Crystal	Space group	System	Method	Remark	Result
Sn/Ge$_{0.96875}$Si$_{0.03125}$ heterojunction, pseudomorphic on GaAs(001)	-	-	ML-HSE06 with spin–orbit coupling	this method failed a lab check	valence band offset E$_v$(Sn) − E$_v$(Si$_{0.03125}$Ge$_{0.96875}$) 0.14 eV
SrMnO2I	Cmcm	-	ML-r2SCAN+U	-	CBM effective mass 2.8 mₑ
amorphous 51GeO$_2$·22ZrO$_2$·18TiO$_2$·9WO$_3$	-	-	ML-r²SCAN	a learned potential made the glass	static dielectric constant ε$_0$ 10.9
amorphous 45.8GeO$_2$·20.5In$_2$O$_3$·21.7SiO$_2$·12ZrO$_2$	-	-	ML-r2SCAN+rVV10	a learned potential made the glass	ΔE$_{form}$ -2.15 eV atom⁻¹
MgSr$_2$TeO$_6$	No. 12	nitrogen atom occupying an oxygen lattice site (N$_{\mathrm{O}}$)	ML-DD-RSH-CAM	further charges may be stable	(0/1-) acceptor level above the valence band 3.66 eV
BaSiBi2	P21	(001) surface	ML-r²SCAN	-	E$_{surf}$ 0.36 J m⁻²
a-Ge$_{18}$Te$_9$Se$_{73}$	-	-	an ML model of a learned potential	-	density (d) 4.17 g/cm3
rhombohedral In$_5$Cl$_9$(10-11) covered by bcc W(100)	-	-	ML-r2SCAN+rVV10 with HSE06 band edges	this method failed a lab check	electron Schottky barrier 0.91 eV
Ag2TeI4	I4/m	-	ML-r2SCAN+rVV10	-	bulk modulus B$_0$ 17.1 GPa
ZnSrH$_4$	No. 62	-	ML-HSE06	-	estimated bandgap 4.30 eV
Cd$_2$Te$_7$Pb$_{12}$S$_7$	No. 1	-	ML-r²SCAN	-	CBM effective mass 0.30 mₑ
orthorhombic Co$_2$Si(100)/fluorite ThO$_2$(110) junction, lattice match 2	-	-	ML-r2SCAN+rVV10	this method failed a lab check	W$_{sep}$ 2.10 J m⁻²
Ti$_2$CAs	No. 194	-	ML-r²SCAN	-	plasma frequency 4.41 eV
ordered HfTe$_{0.5}$S$_{1.5}$	No. 167	-	ML-HSE06	-	estimated bandgap 0.83 eV
Ca$_2$O$_2$H$_2$BrCl	No. 156	-	ML-HSE06	-	estimated bandgap 5.91 eV
BeLu$_2$Sb$_2$O$_9$	No. 55	(081) facet	ML-r²SCAN	-	IP 6.51 eV
TlCuMn12S14	R3	-	ML-r2SCANh	-	estimated bandgap 1.80 eV
HgMg$_2$S$_3$	No. 9	silver atom occupying a magnesium lattice site (Ag$_{\mathrm{Mg}}$), growth conditions most conducive to defect formation	ML-r2SCAN+rVV10 with HSE06 band edges	further charges may be stable	formation energy for E$_F$ in the middle of the band gap 0.63 eV
P4mm BaTiO3(100) on Cmcm CrB(010)	-	-	ML-r2SCAN+rVV10	this method failed a lab check	W$_{sep}$ 3.30 J m⁻²
amorphous Ta0.9Hf0.1O2.45 on GaAs	-	-	ML-r2SCAN with hybrid band edges	a learned potential made the glass; this method failed a lab check	electron barrier height 1.19 eV
V$_7$Mn$_4$Ge$_4$	No. 25	(011) facet	ML-r²SCAN	-	work function Φ 4.10 eV
RuZn$_4$Zr$_5$N$_3$	No. 12	-	ML-r²SCAN	-	G-modulus 88 GPa
Sn(100) on top of Ca-ended CaZrO$_3$(010)	-	-	ML-r2SCAN+rVV10 with HSE06 band edges	-	electron Schottky barrier 1.70 eV
CuAu(101) on top of diamond-type C(110)	-	-	ML-r2SCAN+rVV10	this method failed a lab check	W$_{sep}$ 2.62 J m⁻²